Surrogate-model predictions

| Crystal | Space group | System | Method | Remark | Result |
|---|---|---|---|---|---|
| beta-Si3N4 | P63/m | complex of B on the Si site and a missing Si atom | ML-HSE06 | shallow levels aren't counted | ε(-1/-2) referenced to the valence band edge 1.78 eV |
| zinc-blende InP | - | Cd_In-Cl_i pair | ML-predicted HSE06 | shallow levels aren't counted | (0/-2) level measured from the valence band maximum 1.23 eV |
| diamond cubic Si | Fd-3m | Sn on Si's site next to interstitial vanadium (V, which isn't a vacancy) | surrogate DFT-HSE06 | shallow levels aren't counted | (+1/+2) CTL above the VBM 0.4 eV |
| 4H-SiC | - | nearest-neighbor pair of Sc replacing a Si atom and Ag substituting for Si | surrogate HSE06 | shallow levels aren't counted | thermodynamic charge transition level (-3/-4) from the valence band 2.92 eV |